Machine-learning estimates, not calculations

Crystal & Theory & Remark & Result \\
\hline
CuAu-I-type MnPt(110)/monoclinic Co2Al9(101) & ML-r²SCAN+rVV10 & - & ideal work of separation (W_sep) 3.48 J/m^2 \\
Cd(0001)/BaF2(110) interface & ML-r²SCAN+rVV10 & this method failed a lab check: a work of adhesion's change between two substrates & separation work 0.38 J/m^2 \\
face-centered cubic Au(100)/tetragonal Ni2B(101) & ML-r²SCAN+rVV10 & - & ideal work of separation (W_sep) 2.97 J/m^2 \\
C2/m Hf2Te(100) on F-43m CdS(110) & ML-r²SCAN+rVV10 & this method failed a lab check: work of separation & ideal work of separation (W_sep) 1.32 J/m^2 \\
Hf(0001)/ScB2(10−11) interface & ML-r²SCAN+rVV10 & this method has passed no lab check, and failed one on pairs that react & separation work 3.4 J/m^2 \\
γ-Mg2GeO4(110)/orthorhombic SrHfO3(001) & ML-r²SCAN+rVV10 & - & ideal work of separation (W_sep) 3.23 J/m^2 \\
trigonal Ti6O(0001)/trigonal ZrTe2(0001) & ML-r²SCAN+rVV10 & - & ideal work of separation (W_sep) 2.02 J/m^2 \\
cubic Fe(110)/B1 MgO(100) & ML-r²SCAN+rVV10 & this method failed a lab check: work of separation & ideal work of separation (W_sep) 0.86 J/m^2 \\
R-3c LaCuO3(01-12) on Pca21 Bi2MoO6(110) & ML-r²SCAN+rVV10 & this method failed a lab check: work of separation & ideal work of separation (W_sep) 1.11 J/m^2 \\
Nowotny–Juza LiZnP(110)/cubic GeTe(110) & ML-r²SCAN+rVV10 & - & ideal work of separation (W_sep) 0.79 J/m^2 \\
F-43m InP(100) on P4/nmm NdOBr(001) & ML-r²SCAN+rVV10 & - & ideal work of separation (W_sep) 0.38 J/m^2 \\
monoclinic Cu6Sn5(001)/tetragonal Pt2Si(100) & ML-r²SCAN+rVV10 & - & ideal work of separation (W_sep) 2.36 J/m^2 \\
hexagonal WB2(0001)/cubic GaP(110) & ML-r²SCAN+rVV10 & this method failed a lab check: work of separation & ideal work of separation (W_sep) 3.41 J/m^2 \\
orthorhombic ScGe(010)/tetragonal HgCdTe2(100) [zincblende (110)] & ML-r²SCAN+rVV10 & this method failed a lab check: work of separation & ideal work of separation (W_sep) 1.16 J/m^2 \\
cubic TiRu(100)/cubic Fe(110) & ML-r²SCAN+rVV10 & - & ideal work of separation (W_sep) 4.48 J/m^2 \\
NaCl-type TbTe(100)/tetragonal Na2HgO2(110) & ML-r²SCAN+rVV10 & this method failed a lab check: work of separation & ideal work of separation (W_sep) 1.05 J/m^2 \\